Y3GeS6 [Cmc21], (110) surface | ML-r²SCAN+rVV10 | surface energy 0.62 J/m2
interface of Ge with Hg0.0625Zn0.9375S0.6875Te0.3125 (substrate: Si(001)) | ML-HSE06 with spin–orbit coupling (remark: this method failed a lab check) | CBM of Hg0.0625Zn0.9375S0.6875Te0.3125 relative to Ge -0.05 eV
MgZr2O5 [C2/c], (110)-oriented surface | ML-DFT (r2SCAN) | surface energy 1.24 J/m2
interface of Cd0.625Mg0.375Te with Cd0.3125Mg0.6875Te (substrate: CdTe(001)) | ML-HSE06 with spin–orbit coupling (remark: this method failed a lab check) | VBM of Cd0.625Mg0.375Te relative to Cd0.3125Mg0.6875Te 0.20 eV